Surrogate-model predictions

According to surrogate r2SCAN+rVV10, CuAu(101) on Sc2Si2O7(110) (thortveitite structure) (remark: this method failed a lab check: a work of adhesion's change between two substrates) has an interface separation energy of 0.66 J/m2. According to surrogate r2SCAN+rVV10, a SnS(100) (Pnma)/Bi2O2Se(103) (I4/mmm) stack has a work of separation per unit area of 0.51 J/m2. At the surrogate r2SCAN+rVV10 level, a Nb(100) (Im-3m)/MnPt(101) (P4/mmm) stack shows a work of separation per unit area of 3.75 J/m2. At the surrogate r2SCAN+rVV10 level, a Ta(110) (Im-3m)/Rb2S(111) (Fm-3m) stack (remark: this method failed a lab check: work of separation) shows a work of separation per unit area of 0.3 J/m2. According to surrogate r2SCAN+rVV10, an YH2(111) (Fm-3m)/MoO2(10-1) (P2_1/c) stack has a work of separation per unit area of 2.49 J/m2. At the surrogate r2SCAN+rVV10 level, a BaAg2(011) (Imma)/Pr2O2Te(103) (I4/mmm) stack (remark: this method failed a lab check: work of separation) shows a work of separation per unit area of 0.75 J/m2. According to surrogate r2SCAN+rVV10, a ZrAl3(001) (I4/mmm)/Pd3Sn(100) (Pm-3m) stack has a work of separation per unit area of 5.27 J/m2. At the surrogate r2SCAN+rVV10 level, Fd-3m YIr2(100) on Pm-3n Nb3Te(100) shows a work of separation per unit area of 5.02 J/m2. According to surrogate r2SCAN+rVV10, Fm-3m Co2FeGa(100) on F-43m InP(100) (remark: this method failed a lab check: work of separation) has a work of separation per unit area of 3.12 J/m2. At the surrogate r2SCAN+rVV10 level, a CaNb2O4(100) (Pbcm)/CoCr2O4(100) (Fd-3m) stack shows a work of separation per unit area of 1.98 J/m2. At the surrogate r2SCAN+rVV10 level, Pt3Sn(111) on AlPO4(10−12) (berlinite structure) (remark: this method failed a lab check: a work of adhesion's change between two substrates) shows an interface separation energy of 0.68 J/m2. At the surrogate r2SCAN+rVV10 level, a TaC(100) (Fm-3m)/Nb(110) (Im-3m) stack shows a work of separation per unit area of 3.82 J/m2. At the surrogate r2SCAN+rVV10 level, a GaS(0001) (P6_3/mmc)/InS(010) (Pnnm) stack shows a work of separation per unit area of 0.18 J/m2. According to surrogate r2SCAN+rVV10, Rh(001) on a TaN(10−10) (tungsten carbide structure) substrate (remark: this method has passed no lab check, and failed one on pairs that react) has an interface separation energy of 3.19 J/m2. According to surrogate r2SCAN+rVV10, C2/m Pt3Si(110) on P63/mmc Cd(0001) has a work of separation per unit area of 2.22 J/m2. According to surrogate r2SCAN+rVV10, a KLaTe2(01-12) (R-3m)/RbHoSe2(10-14) (R-3m) stack has a work of separation per unit area of 0.39 J/m2.